Machine-learning estimates for materials that may not exist:

CaNaSi2 (Pnma)
functional: ML-r2SCAN
states at the Fermi level: 0.272 per eV per atom

CaMg$_{14}$Cr (#155)
functional: ML-r2SCAN
states at the Fermi level: 0.429 per eV per atom

Ni3Co2Ga3 (R3m)
functional: ML-r2SCAN
states at the Fermi level: 0.472 per eV per atom

GaPtGe (#189)
functional: ML-r2SCAN
states at the Fermi level: 0.284 per eV per atom

Ni$_7$Pt (#187)
functional: ML-r2SCAN
states at the Fermi level: 1.43 per eV per atom

Ni$_2$Pd$_3$Au (#38)
functional: ML-r2SCAN
states at the Fermi level: 0.85 per eV per atom

Ca$_2$ZnSb$_2$ (#72)
functional: ML-r2SCAN+rVV10
states at the Fermi level: 0.0338 per eV per atom

LaAg$_7$Nb$_5$ (#44)
functional: ML-r2SCAN
states at the Fermi level: 0.668 per eV per atom

CeSbSe (#129)
functional: ML-r2SCAN+rVV10
states at the Fermi level: 0.524 per eV per atom

Ba$_2$Zn$_6$Sb$_3$ (#189)
functional: ML-r2SCAN
states at the Fermi level: 0.205 per eV per atom

Pd$_2$Cu$_2$H (#64)
functional: ML-r2SCAN
states at the Fermi level: 0.239 per eV per atom

KIrTe3 (P21/m)
functional: ML-r2SCAN
states at the Fermi level: 0.205 per eV per atom

Ge$_2$FeAs (#123)
functional: ML-r2SCAN
states at the Fermi level: 0.374 per eV per atom

Ta$_2$Fe$_3$Co (#166)
functional: ML-r2SCAN
states at the Fermi level: 0.83 per eV per atom

HfZrCu$_2$ (#123)
functional: ML-r2SCAN
states at the Fermi level: 0.625 per eV per atom

MgRhGe (#129)
functional: ML-r2SCAN
states at the Fermi level: 0.428 per eV per atom

Y$_2$Pd$_6$AsSb (#166)
functional: ML-r2SCAN
states at the Fermi level: 0.359 per eV per atom

Sc$_6$Ga$_2$CN (#225)
functional: ML-r2SCAN
states at the Fermi level: 0.371 per eV per atom

SrLa$_3$V$_4$O$_{16}$ (#115)
functional: ML-r2SCAN
states at the Fermi level: 0.441 per eV per atom

Ru3RhO (P6/mmm)
functional: ML-r2SCAN
states at the Fermi level: 0.83 per eV per atom

Y$_3$V$_3$SnGe$_4$ (#160)
functional: ML-r2SCAN
states at the Fermi level: 0.360 per eV per atom

Ac2AgSe12 (Immm)
functional: ML-r2SCAN+rVV10
states at the Fermi level: 0.226 per eV per atom

ZnCo2Al (Fm-3m)
functional: ML-r2SCAN
states at the Fermi level: 0.400 per eV per atom

Zn$_5$Co$_2$B$_2$Au (#12)
functional: ML-r2SCAN
states at the Fermi level: 0.236 per eV per atom

Mn$_9$Rh$_4$Co (#194)
functional: ML-r2SCAN
states at the Fermi level: 0.559 per eV per atom

YPt$_2$Sb (#160)
functional: ML-r2SCAN
states at the Fermi level: 0.445 per eV per atom

Ta$_2$Ni$_4$Pt$_3$ (#164)
functional: ML-r2SCAN
states at the Fermi level: 0.482 per eV per atom

TaCoBaIr (#47)
functional: ML-r2SCAN
states at the Fermi level: 0.447 per eV per atom

GdHf$_2$N$_5$ (#139)
functional: ML-r2SCAN
states at the Fermi level: 0.225 per eV per atom

Sr$_3$Y$_3$InAg$_2$Pt (#12)
functional: ML-r2SCAN
states at the Fermi level: 0.73 per eV per atom

La$_3$Si$_2$PtAu$_3$ (#189)
functional: ML-r2SCAN
states at the Fermi level: 0.502 per eV per atom

Ba$_3$Ga$_7$Ge$_4$ (#12)
functional: ML-r2SCAN
states at the Fermi level: 0.293 per eV per atom